Approximate values from a learned model for real and hypothetical materials (not calculations)

YZn12 on Ge(111); ML-r2SCAN with HSE06 band edges (remark: this method failed a lab check); n-type Schottky barrier height 0.5 eV
RuGa/BeTe(110) interface; ML-r2SCAN with HSE06 band edges (remark: this method failed a lab check); n-type Schottky barrier height 1.9 eV
Ti5Si3 on BP(110); ML-r2SCAN with HSE06 band edges (remark: this method failed a lab check); n-type Schottky barrier height 1.2 eV
Ti<sub>3</sub>Pt<sub>5</sub>/Ga<sub>2</sub>AsSb(001) interface; ML-r2SCAN with HSE06 band edges (remark: this method failed a lab check); n-type Schottky barrier height 0.1 eV
Cu2Sb on Si(110); ML-r2SCAN with HSE06 band edges (remark: this method failed a lab check); n-type Schottky barrier height 0.6 eV
IrGe/3C-SiC(110) interface; ML-r2SCAN with HSE06 band edges (remark: this method failed a lab check); n-type Schottky barrier height 0.7 eV
Hf5Ga3 on BeTe(110); ML-r2SCAN with HSE06 band edges (remark: this method failed a lab check); n-type Schottky barrier height 1.4 eV
VPd2 on ZnS(001); ML-r2SCAN with HSE06 band edges (remark: this method failed a lab check); n-type Schottky barrier height 1.3 eV
HfSi/GaN(000-1) interface; ML-r2SCAN with HSE06 band edges (remark: this method failed a lab check); n-type Schottky barrier height 0.5 eV
Pt<sub>2</sub>Ga<sub>3</sub>/ZnO(0001) interface; ML-r2SCAN with HSE06 band edges (remark: this method failed a lab check); n-type Schottky barrier height 0.0 eV
Zr<sub>2</sub>Rh/β-Ga<sub>2</sub>O<sub>3</sub>(010) interface; ML-r2SCAN with HSE06 band edges (remark: this method failed a lab check); n-type Schottky barrier height 0.1 eV
TiIr<sub>3</sub>/SiGe(001) interface; ML-r2SCAN with HSE06 band edges (remark: this method failed a lab check); n-type Schottky barrier height 0.7 eV